ML-r2SCAN+rVV10 predicts that C₁₀H₁₂Pd₂O₁₆ (space group Fm-3m) has a formation energy per atom of -0.8 eV atom⁻¹.